Output of a DFT surrogate (not first-principles results):

At the ML-hybrid DFT (HSE06) level, monoclinic lead zirconium manganese oxide Pb3Zr2MnO12 (space group Pc) shows a predicted least direct gap of 2.44 eV.

According to ML-r²SCAN+U+rVV10, tetragonal chromium chloride CrCl4 (space group P42/mnm) has a predicted least direct gap of 0.48 eV.

At the ML-r²SCAN+U level, Ni2OF5 (space group R-3m) shows a predicted least direct gap of 0.55 eV.

According to ML-GW (G₀W₀@r²SCAN), trigonal LiGa3Te2SeS2 (space group P-3) has a predicted least direct gap of 3.01 eV.